{"compound": "Fe1 Ge2 In1 O7", "space_group": "P21/c, monoclinic", "method": "ML-r2SCAN+U and HSE06", "low-frequency dielectric constant": 11}
{"compound": "Al2 Ba1 Te4", "space_group": "Cccm, orthorhombic", "method": "ML-r2SCAN and r2SCAN+rVV10", "low-frequency dielectric constant": 9}
{"compound": "Fe1 S1 Sb1", "space_group": "Pbca, orthorhombic", "method": "ML-DFT (r2SCAN)", "low-frequency dielectric constant": 33}
{"compound": "K2ZnO2", "space_group": "I4/mmm", "method": "ML-DFT (r2SCAN)", "low-frequency dielectric constant": 6.5}
{"compound": "LiTa(BO3)2", "space_group": "R-3", "method": "ML-r2SCAN+U and HSE06", "low-frequency dielectric constant": 15}
{"compound": "Ca1 Ce2 O5", "space_group": "Cmcm, orthorhombic", "method": "ML-DFT (r2SCAN)", "low-frequency dielectric constant": 17}
{"compound": "K3Sr2RhO6", "space_group": "C2/m", "method": "ML-r2SCAN+U and HSE06", "low-frequency dielectric constant": 12}
{"compound": "Ba1 Pb1 Sr2 Te4", "space_group": "Cmmm, orthorhombic", "method": "ML-DFT (r2SCAN)", "low-frequency dielectric constant": 24}